Machine-learning estimates, not calculations

compound; space group; case; functional; migration barrier [eV]
bixbyite indium oxide; -; Pd_i migration, net charge 0; ML-predicted DFT (r2SCAN); 0.79
ZnSe; F-43m; Mn migration by the interstitial mechanism, zinc-blende, charge +3; surrogate DFT (r2SCAN); 0.86
fcc silver; -; F_i migration; estimated DFT (r2SCAN); 0.33
rutile titanium dioxide; -; P–vacancy pair moving on the O sublattice, singly positive; ML-DFT (r2SCAN); 1.83